Estimated by a model fitted to DFT

Within ML-predicted r²SCAN, Ru migration by the interstitial mechanism in TiO2 (I41/amd) (anatase, charge +1) is found to have a migration barrier of 1.41 eV. Within ML-predicted HSE06, Re on Ga's site next to interstitial Ni in β-Ga2O3 (C2/m) is found to have a binding energy (neutral pair from neutral constituents, isolated defects minus complex) of 0.43 eV. V_Ge-mediated Ba_Ge diffusion in diamond-cubic Ge (Fd-3m) (2+ charge state) was studied in ML-estimated HSE06, where its migration barrier equals 2.43 eV. Within ML-estimated HSE06, the Na interstitial neighboring Te on the O site in α-Al2O3 (R-3c) is found to have a binding energy (Te_O^{0} + Na_i^{+1} ⇌ (Te_O–Na_i)^{+1}, isolated defects minus complex) of 0.35 eV. Within ML-HSE06, Ti on the Si site neighboring Ge on the Si site in 3C-SiC is found to have a binding energy (Ge_Si^{0} + Ti_Si^{0} ⇌ (Ge_Si–Ti_Si)^{0}, isolated defects minus complex) of -0.06 eV. Sb on the Hf site neighboring Li on the Zr site in HfZrO4 (Pc) (compositionally ordered alloy) was studied in surrogate HSE06, where its binding energy (Fermi level at the conduction band minimum, isolated defects minus complex) equals -0.08 eV. Sn on the In site neighboring Ag on the Ga site in InGaZnO4 (P2/m) (compositionally ordered alloy) was studied in ML-estimated HSE06, where its binding energy (Fermi level in the middle of the gap, isolated defects minus complex) equals 0.67 eV. Within ML-HSE06, the Cl interstitial neighboring C on the As site in zinc-blende GaAs (remark: shallow levels aren't counted) is found to have a charge-state transition level (−1/−2) referenced to the VBM of 1.19 eV.